Estimates, from a fitted model

# ML-estimated melting point [K]
Se2P3 is 561
CeCs3I6 is 915
potassium metagermanate is 1267
Nb0.0098Ta0.9751S2 is 1678
LaBa is 1115
Ti5S7 is 1704
B0.95Zr0.05 is 2232
K2Rb3Se4 is 864
PbAl4Te3 is 1081
Ti2La (P63/mmc, hexagonal) is 1374
Re2Sb3 is 1557
chlorine monofluoride is 176
Ba2NCl is 1411
Cs2ZrI6 is 1014
Cd2BiPO6 is 1287
In2Ho is 1459
K3SbNb2Se11 is 923
ZrSi4Ge3 is 1129
B4N is 2244
MgSi3 is 1094
AlAg1.75Bi5.75S5.5Se5.5 is 981
sodium lutetium fluoride is 1223
Re0.04Mo0.96 (Im-3m, cubic) is 2813
Ti0.37Mn2.63 is 1504
Ca0.48Sr0.52F2 is 1550
GaSb2S2Cl4 is 536
Tl17Gd2 (R-3m, rhombohedral) is 740
Ho2As5 is 1436
Li2Te2O7 is 1183
ReNaS4 is 823
BaCsBr3 is 1038
Nb5Ba is 1657